Predictions of a model fitted to DFT for known or invented materials.

Crystal, Theory, Remark, Young–Dupré contact angle [deg]
film of Cu₃Au (111) on Al₂SiO₅ (001), ML-r2SCAN+rVV10, this method failed a lab check, 120
film of In (101) on Mo-terminated Mo₂B (001), ML-r2SCAN+rVV10, this method failed a lab check, 0
film of Al (001) on KBr (110), ML-r2SCAN+rVV10, this method failed a lab check, 140
film of NiAl (110) on NaTaO₃ (001), ML-r2SCAN+rVV10, this method failed a lab check, 119
CuZn(110) on NaF(110) (rock salt structure), ML-r2SCAN+rVV10, this method failed a lab check, 131
Cd(0001) on SrVO3(110) (cubic perovskite structure), ML-r2SCAN+rVV10, this method failed a lab check, 72
film of V (110) on KCl (001), ML-r2SCAN+rVV10, this method failed a lab check, 149
film of CoAl (110) on Y₂Si₂O₇ (110), ML-r2SCAN+rVV10, this method failed a lab check, 128
film of Zn (0001) on Sc₂Si₂O₇ (111), ML-r2SCAN+rVV10, this method failed a lab check, 99
Cd(0001) on MoSi2(001) (molybdenum disilicide structure), ML-r2SCAN+rVV10, this method failed a lab check, 0
film of CuZn (110) on MgB₂ (101̄1), ML-r2SCAN+rVV10, this method failed a lab check, 58
film of Ag (111) on TaB (111), ML-r2SCAN+rVV10, this method failed a lab check, 6
film of Ru (0001) on V₂C (111), ML-r2SCAN+rVV10, this method failed a lab check, 68
film of Ir (111) on Al-terminated AlB₂ (101̄4), ML-r2SCAN+rVV10, this method failed a lab check, 67
film of K (110) on CdF₂ (111), ML-r2SCAN+rVV10, this method failed a lab check, 1
film of Li (110) on rutile-type GeO₂ (110), ML-r2SCAN+rVV10, this method failed a lab check, 1
film of Pt₃Sn (111) on Nb₂C (011̄1), ML-r2SCAN+rVV10, this method failed a lab check, 2
NiAl(110) on Mo2N(001) (anti-anatase structure), ML-r2SCAN+rVV10, this method failed a lab check, 57
film of Ir (111) on ZnF₂ (110), ML-r2SCAN+rVV10, this method failed a lab check, 139
film of Tl (0001) on ZnO (112̄0), ML-r2SCAN+rVV10, this method failed a lab check, 48
In(101) on MoO3(100) (molybdite structure), ML-r2SCAN+rVV10, this method failed a lab check, 62
Mo(110) on B-ended HfB2(0001) (aluminium diboride structure), ML-r2SCAN+rVV10, this method failed a lab check, 33
film of Sn (100) on LaAlO₃ (101̄0), ML-r2SCAN+rVV10, this method failed a lab check, 86
Na(110) on LiCl(001) (rock salt structure), ML-r2SCAN+rVV10, this method failed a lab check, 115
film of Os (0001) on WO₂ (100), ML-r2SCAN+rVV10, this method failed a lab check, 111
Na(110) on HfC(110) (rock salt structure), ML-r2SCAN+rVV10, this method failed a lab check, 1
film of Ta (110) on LiGaO₂ (010), ML-r2SCAN+rVV10, this method failed a lab check, 98
film of Au (001) on CaO (001), ML-r2SCAN+rVV10, this method failed a lab check, 113
film of Pb (001) on TaB (101), ML-r2SCAN+rVV10, this method failed a lab check, 0
film of Pb (111) on B-terminated TiB₂ (0001), ML-r2SCAN+rVV10, this method failed a lab check, 0
film of Ir (111) on TeO₂ (101), ML-r2SCAN+rVV10, this method failed a lab check, 129
film of Os (0001) on MgTiO₃ (0001), ML-r2SCAN+rVV10, this method failed a lab check, 139